orthorhombic Y6Mn9Cu3Te2Rh (Cmcm, #63)
functional: ML-r2SCAN meta-GGA
min. plasma freq.: 0.95 eV

Sr2ZnIn2As4 (C2/m)
functional: ML-r2SCAN+rVV10
vibrational free energy F_vib at T = 50 K: 21.3 meV/atom

Al4P3 (Cmcm), neutral Al vacancy, Al-rich
functional: ML-r2SCAN meta-GGA
unrelaxed defect formation energy: 1.03 eV

tetragonal Ga2Ni3Mn (P4/mmm, #123)
functional: ML-r2SCAN meta-GGA
imaginary part of the interband dielectric function at 1.25 eV: 17.3